Machine-learning estimates for materials that may not exist (not simulated directly).

When orthorhombic NaGe2As3 [Imm2] is calculated with ML-r²SCAN, the interband ε2 (3 eV) is 12.2.
When tetragonal Y6In12Cu3Pd12Au4 [P-4m2] is calculated with ML-r²SCAN, the interband ε2 (3 eV) is 9.7.
We ran ML-r²SCAN on cubic Ta2Mn4HgS10 [F-43m] and found that its interband ε2 (3 eV) is 6.69.
When ScHf2Mn2 [Cm] is calculated with ML-r²SCAN, the interband ε2 (3 eV) is 13.3.
When cubic erbium trialuminide [Pm-3m] is calculated with ML-r²SCAN, the interband ε2 (3 eV) is 21.0.
When cubic IrSbCuSn [F-43m] is calculated with ML-r²SCAN, the interband ε2 (3 eV) is 12.8.
We ran ML-r²SCAN on monoclinic TiAu6Al [C2/m] and found that its interband ε2 (3 eV) is 16.4.
We ran ML-r²SCAN on orthorhombic Nd5ZrZn6 [Immm] and found that its interband ε2 (3 eV) is 13.6.
When Cu2PdSe4 [Imma] is calculated with ML-r²SCAN, the interband ε2 (3 eV) is 7.56.
When hexagonal PrPtAl [P6_3mc] is calculated with ML-r²SCAN, the interband ε2 (3 eV) is 9.9.
When cubic TaMnIrZn [F-43m] is calculated with ML-r²SCAN, the interband ε2 (3 eV) is 18.0.
We ran ML-r²SCAN on tetragonal YAu3Si [P4/nmm] and found that its interband ε2 (3 eV) is 9.1.
When SrRh2Ga2B [P4/mmm] is calculated with ML-r²SCAN+rVV10, the interband ε2 (3 eV) is 12.1.
We ran ML-r²SCAN on tetragonal Ca7Zn4Ga4Co2Os2 [I-4m2] and found that its interband ε2 (3 eV) is 9.7.
We ran ML-r²SCAN on Rb2C14Te3 [P1] and found that its interband ε2 (3 eV) is 1.80.
When tetragonal RuNb2Mg [P4mm] is calculated with ML-r²SCAN, the interband ε2 (3 eV) is 20.8.
When orthorhombic Ga16Co12Cu5Pt [Fddd] is calculated with ML-r²SCAN, the interband ε2 (3 eV) is 13.0.
We ran ML-r²SCAN on trigonal Ta6PtY [P3_1] and found that its interband ε2 (3 eV) is 15.9.
When ScAgZn14 [R-3m] is calculated with ML-r²SCAN, the interband ε2 (3 eV) is 20.3.
When tetragonal MgZr5Mn4 [P4/mmm] is calculated with ML-r²SCAN, the interband ε2 (3 eV) is 12.6.
We ran ML-r²SCAN on tetragonal Sr2La [I4/mmm] and found that its interband ε2 (3 eV) is 4.04.
When tetragonal Ho3MnGa3Cu4Ni6 [P4/nmm] is calculated with ML-r²SCAN, the interband ε2 (3 eV) is 10.5.
We ran ML-r²SCAN on monoclinic YTa5P6 [C2/m] and found that its interband ε2 (3 eV) is 13.4.
We ran ML-r²SCAN on tetragonal Y2Pd4Ge3Sb [P-4m2] and found that its interband ε2 (3 eV) is 9.4.
We ran ML-r²SCAN on cubic Ba4Pd12Sb [Im-3m] and found that its interband ε2 (3 eV) is 12.1.
When rhombohedral Zr5C4As [R-3m] is calculated with ML-r²SCAN, the interband ε2 (3 eV) is 12.8.
When orthorhombic Ca9Ac3Se4O8 [Cmmm] is calculated with ML-r²SCAN+rVV10, the interband ε2 (3 eV) is 0.560.
When orthorhombic ScSnS3 [Cmc2_1] is calculated with ML-r²SCAN+rVV10, the interband ε2 (3 eV) is 6.03.
We ran ML-r²SCAN on Zr2TaMg [P4/mmm] and found that its interband ε2 (3 eV) is 15.9.
We ran ML-r²SCAN on monoclinic Mg2Zn4Ti [C2/m] and found that its interband ε2 (3 eV) is 18.5.
We ran ML-r²SCAN on Nb2ZnFe12Ni [P4/mmm] and found that its interband ε2 (3 eV) is 18.8.
When monoclinic La2NbAg [P2_1/c] is calculated with ML-r²SCAN, the interband ε2 (3 eV) is 12.0.